Estimates, from a fitted model

For each compound: ML-estimated enthalpy of formation [eV per atom]; ML-estimated melting point [kelvins]; ML-estimated volume per atom [Å³]; ML-estimated thermal expansion coefficient [10⁻⁶ K⁻¹]; ML-estimated bulk modulus [GPa]
HRe₂Ge₂ = -0.05 1481 12.85 9.3 193
Ga12Ir3K = -0.37 1107 18.09 12.9 92
Ga3Sn (P63/mmc) = -0.04 389 21.1 20.2 55
TaGeNO₃ = -2.08 1752 11.70 3.7 196
CoAu = 0.10 1388 14.13 15.6 169
CaCeO₃ = -3.56 2220 14.64 9.5 120
Pr₀.₃Nd₀.₇CoO₂.₉₈₅ = -2.57 1937 11.03 10.1 173
Na₀.₉₇Ag₀.₀₃Br = -1.82 936 26.8 42.2 20.3
Ho₂CCl₂ = -1.78 1520 21.7 14.9 42.2
Si2Au = -0.03 1078 17.73 10.5 113
FeCo₄ = -0.04 1688 11.38 10.0 174
K₈Sb₂O₇ = -1.68 970 21.5 26.2 26.3
NaPm6FeO11 = -3.33 2012 14.04 10.4 143
GaAgI4 = -0.53 588 38.5 20.9 13.2
GeCuS₃ = -0.41 947 20.7 10.9 34.0
SrH₄Br₂O₂ = -1.55 641 15.21 27.5 25.7